Estimates, from a fitted model

Columns: ML-estimated melting temperature [K]; ML-estimated Debye temperature [K]; ML-estimated atomic volume [Å³]
Sn4SeI6: 650 127 35.8
Y26In9Ru8: 1300 247 25.9
K3GeF5 (P4/mbm, No. 127): 790 258 17.88
GaFeAsP: 1200 383 16.92
Ag0.86Cu0.14I: 710 108 32.8
PbI4: 520 96.7 44.2
TeF5: 320 189 16.07
Al0.95In0.05Co: 1800 607 11.96
Li3MgBr5: 780 232 22.9
Cu4SnO4: 1200 266 13.03
H2Se: 300 166 17.22
Cs2NdBr5: 990 128 38.4
Sr5Br11: 1000 173 33.9
YTi: 1600 282 24.5
ClO: 160 151 21.2
LuBr3: 1200 136 33.2
Rb3LiAlCl7: 730 197 27.5
Rb2MnI4: 750 108 44.5
H4GeO4: 550 389 9.55
Na12As4S13: 830 255 22.9
Pd3Ga2Te2 (I213, No. 199): 980 184 19.78
Li2Hg5: 540 126 20.4
Al4NiO7: 2200 839 9.19
RbBr0.05F0.95: 1000 224 23.5
KCdSn2Cl11: 550 159 28.2
Li3Dy2ZrNO5: 1900 467 11.72